Approximate values from a learned model (not calculations).

Task: estimate the ML-r2SCAN result for Al₂Fe₂SiAsRh₂ (space group P6̄c2).
Answer: interband ε2 (1 eV) 32.5

Task: estimate the ML-r2SCAN result for Fe₄Mo₂Na₆O₁₅ (space group Cc).
Answer: lead of parallel spins over the best other order -253 meV per magnetic atom

Q: What does ML-r2SCAN give for ordered VSe₁.₅S₀.₅ (space group R3̄m)?
A: The states at Fermi level is 0.303 per eV per atom.

Task: estimate the ML-r2SCAN result for Sc₃AsTe₂ (space group Immm).
Answer: cohesive energy 4.66 eV/atom

Task: estimate the ML-r2SCAN result for AuCu₄Pd (space group F4̄3m).
Answer: permittivity at 633 nm (ε2) 18.9

Task: estimate the ML-r²SCAN+rVV10 result for ZnAlSbSe (space group R3m) (at 300 K).
Answer: median lifetime (heat carriers) 40.0 ps

Task: estimate the ML-r²SCAN+U and HSE06 result for CdS₂O₄Bi₂F₁₂ (space group Fdd2).
Answer: elastic constant (C11) 62 GPa

Task: estimate the ML-r²SCAN shifted to the HSE06 gap result for ScBeNaSe₃ (space group Cmcm).
Answer: direct absorption at 589 nm 0.0 per μm